Estimated by a model fitted to DFT

surrogate r2SCAN+rVV10 gives cubic PbTe (111) on top of tetragonal SnO2 (100) a W_sep of 0.51 J m⁻².
surrogate r2SCAN+rVV10 predicts that a Be (0001) coating on rock salt-structured NaCl (110) (remark: this method failed a lab check: a work of adhesion's change between two substrates) has a W_sep of 0.41 J m⁻².
surrogate r2SCAN+rVV10 gives cubic Nb3Pt (110) on top of cubic Fe (110) a W_sep of 4.91 J m⁻².
surrogate r2SCAN+rVV10 gives a TiAl (101) coating on zircon-structured HfSiO4 (100) (remark: this method failed a lab check: a work of adhesion's change between two substrates) a W_sep of 1.24 J m⁻².
surrogate r2SCAN+rVV10 predicts that body-centered cubic Nb (110) on top of tetragonal Bi2O2Te (103) (remark: this method failed a lab check: work of separation) has a W_sep of 3.15 J m⁻².
surrogate r2SCAN+rVV10 predicts that fcc Cu (100) on top of monoclinic SrAl4O7 (110) (remark: this method failed a lab check: work of separation) has a W_sep of 1.32 J m⁻².
surrogate r2SCAN+rVV10 gives tetragonal Ta5Ge3 (110) on top of rhombohedral Al2O3 (01-12) (remark: this method failed a lab check: work of separation) a W_sep of 1.88 J m⁻².
surrogate r2SCAN+rVV10 predicts that hexagonal HfB2 (10-11) on top of tetragonal GeO2 (110) (remark: this method failed a lab check: work of separation) has a W_sep of 1.74 J m⁻².
surrogate r2SCAN+rVV10 gives monoclinic Pd7Se2 (001) on top of rhombohedral RbLaO2 (10-14) (remark: this method failed a lab check: work of separation) a W_sep of 1.11 J m⁻².
surrogate r2SCAN+rVV10 gives P42/mnm GeO2(100) on F-43m CuI(100) a W_sep of 0.37 J m⁻².
surrogate r2SCAN+rVV10 gives rhombohedral Al2O3 (01-12) on top of cubic Na2Se (110) a W_sep of 0.93 J m⁻².
surrogate r2SCAN+rVV10 gives Im-3m K(100) on Fm-3m ZrO2(110) (remark: this method failed a lab check: work of separation) a W_sep of 0.52 J m⁻².
surrogate r2SCAN+rVV10 gives tetragonal BaTe3 (001) on top of cubic RbF (100) a W_sep of 0.16 J m⁻².
surrogate r2SCAN+rVV10 predicts that cubic MgTe2 (110) on top of ferroelectric orthorhombic HfO2 (110) has a W_sep of 1.17 J m⁻².
surrogate r2SCAN+rVV10 gives tetragonal BiOF (001) on top of zinc-blende BN (110) a W_sep of 1.16 J m⁻².
surrogate r2SCAN+rVV10 predicts that trigonal La2O2S (01-11) on top of orthorhombic ZnSiN2 (100) has a W_sep of 1.62 J m⁻².